# Machine-learning estimates for real and hypothetical materials (not simulated directly)

crystal  space group  theory  result
barium gold copper fluoride Ba2AuCuF8  P-1  ML-r2SCAN+U  volumetric mass density 5.66 g/cm3
Ba(OH)Br  C2/m  ML-r2SCAN shifted to the HSE06 gap  ideal solar cell efficiency η (thickness L = 0.5 μm, direct absorption) 0.0 %
Mg-Cu-Al compound Mg2Cu2Al  Immm  ML-DFT-r2SCAN  reflectance dip wavelength 504 nm
Mg-Rh-Zn compound Mg3RhZn8  R3m  ML-DFT-r2SCAN  ρλ along the worst axis 23.5 ×10⁻¹⁶ Ω m²